Output of a DFT surrogate for known or invented materials (not first-principles results):

When a-Te-Hf-Ge (24 at.% Hf and 21 at.% Ge, balance Te) is calculated with ML-r2SCAN+rVV10 (remark: a learned potential made the glass), the Young's modulus (Y) is 33.9 GPa.

When amorphous Ni-B-Mo alloy (30 at.% B and 6 at.% Mo, balance Ni) is calculated with ML-r²SCAN (remark: a learned potential made the glass; the modulus is about 15% above a fully relaxed glass's), the Young's modulus (Y) is 161 GPa.

When a-S-Sr-Te (39 at.% Sr and 11 at.% Te, balance S) is calculated with ML-r2SCAN+rVV10 (remark: a learned potential made the glass), the Young's modulus (Y) is 35.1 GPa.

We ran ML-r2SCAN+rVV10 on amorphous niobium hafnium oxide (Nb0.96Hf0.04O2.48) (remark: a learned potential made the glass) and found that its Young's modulus (Y) is 66 GPa.

We ran ML-r2SCAN+rVV10 on a-As-S-Ga (41 at.% S and 3 at.% Ga, balance As) (remark: a learned potential made the glass) and found that its Young's modulus (Y) is 18.8 GPa.

When amorphous indium aluminum yttrium barium oxide (Al/(In+Al+Y+Ba) = 0.14, Y/(In+Al+Y+Ba) = 0.09, Ba/(In+Al+Y+Ba) = 0.06) is calculated with ML-r2SCAN+rVV10 (remark: a learned potential made the glass), the Young's modulus (Y) is 102 GPa.

We ran ML-r2SCAN+rVV10 on amorphous Si79Nb11Sr10 oxide (remark: a learned potential made the glass) and found that its Young's modulus (Y) is 61 GPa.

When amorphous titanium silicon gallium oxide (Si/(Ti+Si+Ga) = 0.33, Ga/(Ti+Si+Ga) = 0.25) is calculated with ML-r2SCAN+rVV10 (remark: a learned potential made the glass), the Young's modulus (Y) is 84 GPa.